Neural-network predictions for possibly hypothetical materials.

Compound & Space group & Functional & Reflectance at 633 nm [%] \\
\hline
Ti4InHfC2 & P-6m2 & ML-r²SCAN & 49 \\